A fitted model's guesses for possibly hypothetical materials:

NiBeO2 in I-42d by ML-r²SCAN -> average lattice thermal conductivity κ_L at 300 K without isotope scattering (Boltzmann transport equation, r2SCAN) 38 W/m-K
Hf2O3S in Pcca, at 300 K by ML-r²SCAN -> isotopically pure lattice thermal conductivity 9.5 W/m-K
ordered Mg0.5Zn0.5SnAs2 in I-4, at 300 K by ML-r2SCAN+rVV10 -> isotopically pure lattice thermal conductivity 12.9 W/m-K
LiZn2(HPO4)(PO4) in P-1, at 300 K by ML-r²SCAN -> isotopically pure lattice thermal conductivity 2.39 W/m-K
NaSrSb in Pnma by ML-r²SCAN -> average lattice thermal conductivity κ_L at 300 K without isotope scattering (Boltzmann transport equation, r2SCAN) 1.97 W/m-K
Co2Sn3O8 in Pna21, at 300 K by ML-r2SCAN+U -> isotopically pure lattice thermal conductivity 7.4 W/m-K
ordered RbBaSb0.5P0.5 in Cmm2 by ML-r2SCAN+rVV10 -> average lattice thermal conductivity κ_L at 300 K without isotope scattering (Boltzmann transport equation, r2SCAN) 0.60 W/m-K
ordered BaCd0.25Hg0.75SiSe4 in Cmce, at 300 K by ML-r2SCAN+rVV10 -> isotopically pure lattice thermal conductivity 0.45 W/m-K
BaBe9Cd9O19 in P-3m1, temperature: 300 by ML-r²SCAN -> average lattice thermal conductivity κ_L at 300 K without isotope scattering (Boltzmann transport equation, r2SCAN) 3.9 W/m-K
LiMgInMo3O12 in P-1, at 300 K by ML-r²SCAN -> isotopically pure lattice thermal conductivity 1.45 W/m-K
ZnGaBi3Se6 in Imm2, at 300 K by ML-r2SCAN+rVV10 -> isotopically pure lattice thermal conductivity 0.81 W/m-K
CaHf7MnPtO19 in P41, temperature: 300 by ML-r²SCAN -> average lattice thermal conductivity κ_L at 300 K without isotope scattering (Boltzmann transport equation, r2SCAN) 2.91 W/m-K
Pt2GeO6 in P42/mnm, temperature: 300 by ML-r²SCAN -> average lattice thermal conductivity κ_L at 300 K without isotope scattering (Boltzmann transport equation, r2SCAN) 45 W/m-K
SrPtAs2O5 in P21/c, at 300 K by ML-r²SCAN -> isotopically pure lattice thermal conductivity 1.77 W/m-K
HgSO4 in P4/nmm by ML-r²SCAN -> average lattice thermal conductivity κ_L at 300 K without isotope scattering (Boltzmann transport equation, r2SCAN) 1.54 W/m-K
ordered W0.25Mo0.75TeS in P-6m2, at 300 K by ML-r2SCAN+rVV10 -> isotopically pure lattice thermal conductivity 39 W/m-K
Li2Ge2Te3 in Cm, temperature: 300 by ML-r²SCAN -> average lattice thermal conductivity κ_L at 300 K without isotope scattering (Boltzmann transport equation, r2SCAN) 1.13 W/m-K
AgZn2BiS4 in I-4, temperature: 300 by ML-r²SCAN -> average lattice thermal conductivity κ_L at 300 K without isotope scattering (Boltzmann transport equation, r2SCAN) 1.42 W/m-K
YPS in Pnma, at 300 K by ML-r²SCAN -> isotopically pure lattice thermal conductivity 7.0 W/m-K
SbAsO3F2 in Pbcm, at 300 K by ML-r2SCAN+rVV10 -> isotopically pure lattice thermal conductivity 1.40 W/m-K
NaScO2 in R-3m by ML-r²SCAN -> average lattice thermal conductivity κ_L at 300 K without isotope scattering (Boltzmann transport equation, r2SCAN) 12.6 W/m-K
BaNi3(CO3)4 in R32, at 300 K by ML-r2SCAN+U -> isotopically pure lattice thermal conductivity 2.58 W/m-K
LaScO2S in P4mm, temperature: 300 by ML-r²SCAN -> average lattice thermal conductivity κ_L at 300 K without isotope scattering (Boltzmann transport equation, r2SCAN) 11.6 W/m-K
Zn5Se4S in I-4, temperature: 300 by ML-r²SCAN -> average lattice thermal conductivity κ_L at 300 K without isotope scattering (Boltzmann transport equation, r2SCAN) 16.7 W/m-K